Estimates, from a fitted model

Columns: ML-estimated melting point T_m [K]; ML-estimated Debye characteristic temperature [K]; ML-estimated rigidity modulus [GPa]; ML-estimated formation enthalpy [eV per atom]
lithium barium tungsten oxide Li1.98Ba0.02W2O7 = 1010 323 31.3 -2.30
cadmium nickel iodide CdNiI4 = 770 123 9.5 -0.48
Zn(SN)2 = 629 293 16.1 0.15
ZrC2 [Pnma] = 2651 636 117 -0.48
sodium rubidium indium fluoride NaRb2InF6 = 1328 306 23.8 -3.01
TaH12N3O4F4 = 453 319 11.6 -1.23
K8GeO6 = 1060 295 14.7 -1.66
ErTl10As3Se11 = 680 114 7.3 -0.46